compound & space group & case & method & remark & result \\
\hline
Na3AuIn2 & Fd-3m, cubic & (111) surface & ML-r2SCAN & - & surface energy γ 0.35 J/m2 \\
HfZn2/Si(110) interface, with Cl segregation & - & - & ML-r²SCAN with HSE06 band edges & this method failed a lab check & electron injection barrier 0.32 eV \\
HgBeS2 & Pna21, orthorhombic & Li substituting for Hg & ML-r²SCAN with HSE06 band edges & further charges may be stable & acceptor level (-1/0) above Ev 0.21 eV \\
La2BaPbO & P4/mmm, tetragonal & - & ML-r2SCAN & - & bulk modulus 58 GPa \\
HgRh2O4 & Fd-3m, cubic & O vacancy defect & ML-HSE06 & further charges may be stable & acceptor level (-1/0) above Ev 1.58 eV \\
TlBiS2(0001) (R-3m) grown on Mg3Sb2(01-11) (P-3m1), fit 2 & - & - & ML-r²SCAN+rVV10 with HSE06 band edges & - & valence band step from the substrate to the film -0.69 eV \\
La8GaTe16Ir2PtRh2 & P-1 & - & ML-r²SCAN+rVV10 & - & bulk modulus 63 GPa \\
Sr3MgPt5 & Pmmn, orthorhombic & - & ML-r2SCAN & - & shear modulus 31.8 GPa \\
amorphous Zn0.47Zr0.34Ge0.12Ta0.07O1.565 & - & - & ML-r2SCAN & a learned potential made the glass & ε(0) 17.2 \\
SrCdHg2Sb2Te7 & F-43m & - & ML-r2SCAN & - & effective mass (holes) 0.61 m_e \\
amorphous Mg0.87Al0.13O1.065 & - & - & ML-r²SCAN+rVV10 & a learned potential made the glass & density 2.95 g/cm3 \\
ZnB6Au2 & R-3m, rhombohedral & B hopping between interstitial positions, path: the easiest & ML-r²SCAN on a learned potential's paths & - & activation barrier for hopping 0.81 eV \\